At the ML model of a dielectric-dependent hybrid+SOC level, the PbSnO3/Y0.5La0.5LuO3 heterojunction (substrate: BaHf0.25Ge0.75O3(001)) (remark: this method failed a lab check) shows a conduction band offset ΔE_c (positive if lower in PbSnO3) of 3.46 eV.
At the ML model of a dielectric-dependent hybrid+SOC level, the SrGeO3/Sr0.5Pb0.5Hf0.5Ti0.5O3 heterojunction (substrate: SrTiO3(001)) (remark: this method failed a lab check) shows a conduction band offset ΔE_c (positive if lower in SrGeO3) of 2.08 eV.
At the ML model of a dielectric-dependent hybrid+SOC level, the Bi0.5La0.5InO3/BaTiO3 heterojunction (substrate: CaZrO3(001)) (remark: this method failed a lab check) shows a conduction band offset ΔE_c (positive if lower in La0.5Bi0.5InO3) of -1.39 eV.
According to an ML model of a dielectric-dependent hybrid+SOC, the β-Al1.5In0.25Ga0.25O3/β-Al0.25In0.25Ga1.5O3 heterojunction (substrate: β-In0.25Ga1.75O3(010)) (remark: this method failed a lab check) has a conduction band offset ΔE_c (positive if lower in β-Al1.5In0.25Ga0.25O3) of -0.93 eV.
At the ML model of a dielectric-dependent hybrid+SOC level, the KNbO3/KNb0.25Ta0.75O3 heterojunction (substrate: Sr0.5Pb0.5HfO3(001)) (remark: this method failed a lab check) shows a conduction band offset ΔE_c (positive if lower in KNbO3) of 0.36 eV.
At the ML model of a dielectric-dependent hybrid+SOC level, the β-Ga0.75Al1.25O3/β-Al1.25In0.25Ga0.5O3 heterojunction (substrate: β-Al0.75Ga1.25O3(−201)) (remark: this method failed a lab check) shows a conduction band offset ΔE_c (positive if lower in β-Al1.25Ga0.75O3) of -0.31 eV.
According to an ML model of a dielectric-dependent hybrid+SOC, the PbTiO3/Pb0.5Sr0.5ZrO3 heterojunction (substrate: SrZrO3(001)) (remark: this method failed a lab check) has a conduction band offset ΔE_c (positive if lower in PbTiO3) of 1.83 eV.
According to an ML model of a dielectric-dependent hybrid+SOC, the SrHfO3/Ag0.5Na0.5NbO3 heterojunction (substrate: BiSc0.25Lu0.75O3(001)) (remark: this method failed a lab check) has a conduction band offset ΔE_c (positive if lower in SrHfO3) of -2.86 eV.